Machine-learning estimates, not calculations

Compound, Functional, Remark, Result
Pm-3m TbZn (110)/P63/mcm Zr5Ge3 (10-10), estimated r²SCAN+rVV10, -, ideal work of separation (W_sep) 2.74 J m⁻²
Pnma LaBO3(101) on P43212 ZnP2(001), estimated r²SCAN+rVV10, -, ideal work of separation (W_sep) 0.96 J m⁻²
Im-3m Mo(110) on I4/mcm TlInTe2(110), estimated r²SCAN+rVV10, this method failed a lab check: work of separation, ideal work of separation (W_sep) 2.29 J m⁻²
I-42m Zr3GeO8 (001)/P21/c TaON (11-1), estimated r²SCAN+rVV10, -, ideal work of separation (W_sep) 2.29 J m⁻²
P63/mmc NbSe2 (0001)/Fm-3m LiI (100), estimated r²SCAN+rVV10, this method failed a lab check: work of separation, ideal work of separation (W_sep) 0.25 J m⁻²
Fm-3m HoS (100)/Cmcm HfGe2 (001), estimated r²SCAN+rVV10, -, ideal work of separation (W_sep) 1.46 J m⁻²
P63/mmc PtSb (10-10)/Im-3m Cr (110), estimated r²SCAN+rVV10, -, ideal work of separation (W_sep) 3.02 J m⁻²
Fddd RuGa2 (001)/P4/nmm LaCuOS (102), estimated r²SCAN+rVV10, -, ideal work of separation (W_sep) 1.24 J m⁻²
C2/m Y2Si2O7 (110)/C2/c Ba2ZnO3 (001), estimated r²SCAN+rVV10, -, ideal work of separation (W_sep) 1.41 J m⁻²
CoAl (110)/CaWO4 (001) (scheelite type) interface, estimated r²SCAN+rVV10, this method failed a lab check: a work of adhesion's change between two substrates, separation work 0.64 J m⁻²
R-3m PtCoO2 (0001)/P4/nmm SmSF (001), estimated r²SCAN+rVV10, this method failed a lab check: work of separation, ideal work of separation (W_sep) 2.68 J m⁻²
Pmn21 Ag3PSe4 (010)/F-43m AlAs (111)A, estimated r²SCAN+rVV10, -, ideal work of separation (W_sep) 0.96 J m⁻²